Estimates, from a fitted model

For each compound: ML-estimated thermal conductivity κ [W/(m K)]; ML-estimated volume per atom [Å³]; ML-estimated Debye temperature [K]; ML-estimated bulk modulus [GPa]; ML-estimated Knoop hardness [GPa]
Mn₃Sn₂Te₆ (manganese tin telluride) | 1.17 28.6 151 28 1.34
La0.91Ce0.09P3O9 | 3.16 13.75 409 66 5.9
intermetallic Dy₃Ni₃Bi₄ | 6.3 22.3 215 80 2.93
Cd₀.₆₃Mn₀.₃₇Te (cadmium manganese telluride) | 1.51 32.3 157 37 0.91
Na(CoSe)₂ | 2.71 18.60 221 43 1.92
AlTe₄Mo₂ | 2.42 25.9 210 48 3.11
cubic TiRhSb (titanium rhodium antimonide) (F4̄3m) | 14.4 18.61 331 140 6.3
EuCuO | 2.52 17.05 281 78 4.93